Estimated by a model fitted to DFT

Formula  Theory  Remark  Work of separation W_sep [J m-2]
Fd-3m LaRh2(100) on P41212 MgAs4(101)  ML-r2SCAN+rVV10  this method failed a lab check: work of separation  2.48
Ni3Si(111) (Pm-3m)/Bi4Se3(0001) (R-3m)  ML-r2SCAN+rVV10  -  1.29
PtGe(001) (Pnma)/TbMg(110) (Pm-3m)  ML-r2SCAN+rVV10  -  2.66
Ni3P(110) (I-4)/NaI(100) (Fm-3m)  ML-r2SCAN+rVV10  this method failed a lab check: work of separation  0.52
WSe2(0001) (P6_3/mmc)/RbLaS2(10-14) (R-3m)  ML-r2SCAN+rVV10  -  0.34
CuCl(110) (F-43m)/Ga2AsP(112) (P-4m2) [zincblende (110)]  ML-r2SCAN+rVV10  -  1.06
Hf(0001) on top of MoSi-terminated Mo3Si(001)  ML-r2SCAN+rVV10  this method has passed no lab check, and failed one on pairs that react  4.2
HoRh(100) (Pm-3m)/TaSi2(10-10) (P6_422)  ML-r2SCAN+rVV10  -  4.63
P4132 Nb3Al2C(110) on P63/mmc AuSn(10-11)  ML-r2SCAN+rVV10  -  2.74
Cd(10-11) (P6_3/mmc)/GeO2(100) (P4_2/mnm)  ML-r2SCAN+rVV10  this method failed a lab check: work of separation  0.7
Nb2B3(010) (Cmcm)/Ni2Si(100) (Pnma)  ML-r2SCAN+rVV10  -  4.88
CoSi(111) (P2_13)/Pt2Te3(0001) (R-3m)  ML-r2SCAN+rVV10  -  1.66
Nb3Sn(100) (Pm-3n)/TaON(100) (P2_1/c)  ML-r2SCAN+rVV10  this method failed a lab check: work of separation  2.94
TaB2(0001) (P6/mmm)/ThNi2(10-11) (P6/mmm)  ML-r2SCAN+rVV10  -  4.14
LaSn3(100) (Pm-3m)/La(100) (Fm-3m)  ML-r2SCAN+rVV10  -  2.33
Ag(111) on LaOCl(001) (matlockite structure)  ML-r2SCAN+rVV10  this method failed a lab check: a work of adhesion's change between two substrates  0.44
Fd-3m Bi2Ru2O7(100) on Fd-3m MgSc2S4(100)  ML-r2SCAN+rVV10  this method failed a lab check: work of separation  1.09
Ni3Ge(111) (Pm-3m)/In(101) (I4/mmm)  ML-r2SCAN+rVV10  -  2.23
R-3c Cr2O3(01-12) on P2/c InTaO4(010)  ML-r2SCAN+rVV10  -  2.05
P-4m2 CdZnTe2(112) [zincblende (110)] on R-3m RbTmS2(10-14)  ML-r2SCAN+rVV10  -  0.43
InGaO3(11-20) (P6_3/mmc)/SnO(001) (P4/nmm)  ML-r2SCAN+rVV10  -  0.54
Ni(001) on top of NbB(010)  ML-r2SCAN+rVV10  this method has passed no lab check, and failed one on pairs that react  4.74
ZnGa2O4(100) (Fd-3m)/AgCoO2(10-10) (P6_3/mmc)  ML-r2SCAN+rVV10  -  1.1
K2SnCl6(100) (Fm-3m)/AlF3(01-12) (R-3c)  ML-r2SCAN+rVV10  -  0.38
Tm(10-11) (P6_3/mmc)/ScGe(111) (Cmcm)  ML-r2SCAN+rVV10  -  2.39
Pnma PdSi(101) on P63/mmc Na3As(0001)  ML-r2SCAN+rVV10  this method failed a lab check: work of separation  1.02
F-43m BAs(110) on R-3m RbTmS2(10-14)  ML-r2SCAN+rVV10  -  0.51
Mg(0001) (P6_3/mmc)/HfPdSn(110) (F-43m)  ML-r2SCAN+rVV10  this method failed a lab check: work of separation  2.04
HfB12(111) (Fm-3m)/RuO2(101) (P4_2/mnm)  ML-r2SCAN+rVV10  -  4.1
Fm-3m NiSi2(111) on P63/mcm Sc5Si3(0001)  ML-r2SCAN+rVV10  -  2.67
4H SiC(11-20) on P4/mbm RbAlF4(001)  ML-r2SCAN+rVV10  -  0.23
K(111) (Im-3m)/AlP(111)A (F-43m)  ML-r2SCAN+rVV10  this method failed a lab check: work of separation  0.82